# Values estimated by a neural network for known or invented materials

* tetragonal Ba5Y10Sb6P4 in No. 129: ML-r²SCAN+rVV10 ε2 at 5 eV excluding the intraband (Drude) term 8.16
* MgSiN2 in Cmce: ML-DFT-HSE06 below-bandgap Fresnel reflectance 0.115
* orthorhombic TaNbB3 in No. 63: ML-DFT-r2SCAN elastic tensor component C11 570 GPa
* monoclinic InAl2Sb3 in No. 9, S on the Sb site, in the growth limit that most favours this defect: ML-r²SCAN+rVV10 with HSE06 band edges (remark: further charges may be stable) formation energy E_f of the defect with charge -1 for a Fermi level at the top of the valence band 2.93 eV
* tetragonal Pd5ZnMo4 in No. 123: ML-DFT-r2SCAN RMS Fermi velocity 5.12 ×10⁵ m/s
* FePd2Al3 in P-1: ML-DFT-r2SCAN DOS at EF with SOC 0.331 per eV per atom
* triclinic Cu2PtSb2S6 in No. 2: ML-r²SCAN shifted to the HSE06 gap birefringence at 589 nm 0.96
* RbNa2AsO4 in I-42m: ML-r²SCAN shifted to the HSE06 gap zero-frequency electronic refractive index 1.584
* Sr3CuIn3Ge2 in P-62m: ML-DFT-r2SCAN wavelength of the reflectance dip 481 nm
* orthorhombic AsO2 (arsenic dioxide) in No. 62: ML-r²SCAN+rVV10 phonon contribution to the Helmholtz free energy (T = 50 K) 74.3 meV atom⁻¹
* orthorhombic Ba4DySnPtF17 in No. 22: ML-DFT-r2SCAN (remark: 4f levels left out) predicted min. direct gap 2.99 eV
* trigonal Y3PtZn2 in No. 164: ML-DFT-r2SCAN average speed of sound 2.51 km s⁻¹